Estimates from a network trained on simulations:

With ML-r²SCAN+rVV10, we obtain for Ba2AcSb3Te8 (P21/m, #11) (remark: without LO-TO splitting) a top zone-centre optical mode of 170 cm-1. Calculations on the NaTaO3/SrSnO3 heterojunction, strained to PrScO3 (001) with an ML model of a dielectric-dependent hybrid with spin–orbit coupling (remark: this method failed a lab check) yield a conduction-band edge of the second layer above that of the first layer of -0.17 eV. Calculations on Bi(0001) on W5Si3(101) (W5Si3 structure) with ML-r²SCAN+rVV10 (remark: this method failed a lab check) yield a W_sep of 1.45 J m-2. With ML-r²SCAN, we obtain for MgGaBi2Au4 (Cm) a plasma frequency ωp of 5.08 eV. With ML-r²SCAN+U, we obtain for Ni2KGeO6 (P1, #1) a mh* of 8.7 m0. Calculations on the (11-1) surface of LiZrF5 (C2/c) with an ML model of the study of adsorption in HSE06 (starting from r²SCAN's structures) yield a ΔE_ads(CO) at the HSE06 level of -0.18 eV. With an ML model of a dielectric-dependent hybrid with spin–orbit coupling, we obtain for the LaAlxSc1−xO3 (x = 0.75)/PbSnO3 heterojunction, strained to SrTiO3 (001) (remark: this method failed a lab check) a conduction-band edge of the second layer above that of the first layer of -2.32 eV. Calculations on Al2CrBi3O9(11-20) surface (R-3m, #166) (from the bulk band edges) with ML-r²SCAN yield an E_vac − E_VBM of 5.44 eV. With ML-r²SCAN, we obtain for PtGe2O6(010) surface (Pnnm, #58) a surface energy σ of 1.41 J m-2. With ML-r²SCAN, we obtain for YNiFe2B (Cm, #8) a plasma frequency ωp of 2.25 eV. With ML-r²SCAN+rVV10, we obtain for non-crystalline Ag11Sb7Si82 (remark: a learned potential made the glass) a modulus of elasticity in tension of 88 GPa. Calculations on amorphous Si82Nb18 oxide with ML-r²SCAN+rVV10 (remark: a learned potential made the glass) yield a modulus of elasticity in tension of 61 GPa.